Read every value below as a machine-learned estimate of what the stated method would give, not as a calculation or measurement. Some random noise has been added.

Next is a single F interstitial at the interface between YIn and Ge(110) (remark: an idealized interface), where surrogate r2SCAN puts the segregation energy (final minus initial energy as the dopant leaves the semiconductor interior for the best interface site) at about -3.0 eV.
The predicted energy of segregation (dopant at the optimal interface site minus dopant in the semiconductor) for an extra Mn atom between lattice sites at the interface between Yb (fcc) and SiGe(110) (remark: an idealized interface), using surrogate r2SCAN, is -1.45 eV.
The surrogate HSE06 prediction for the pair stabilization energy (energy saved by combining two neutral defects into a neutral complex) of a complex of a vacancy on the N sublattice and a single F atom replacing N at nearest-neighbour separation in cubic BN is 2.14 eV.
Our surrogate HSE06 estimate of the binding energy (separated minus paired, all defects neutral) for the nearest-neighbour pair of a single Ru atom replacing Be and a single Be vacancy in BeO (P63mc) is about 7.9 eV.
Our surrogate r2SCAN estimate of the segregation energy per atom (most stable interface position minus a position inside the semiconductor) for NbS on Si(001) with an interstitial Ti atom at the interface (remark: an idealized interface) is -1.89 eV.
This section concerns the first-neighbour pair formed by a single In atom replacing B and an extra Ru atom between lattice sites in bulk hexagonal BN (remark: all defects neutral), whose defect-defect binding energy in surrogate HSE06 is about 2.0 eV.
Surrogate r2SCAN | the Cl_i defect at an interface site in the Lu3Si5/Ge(001) stack (remark: an idealized interface) | segregation energy per atom (most stable interface position minus a position inside the semiconductor) | -4.15 eV
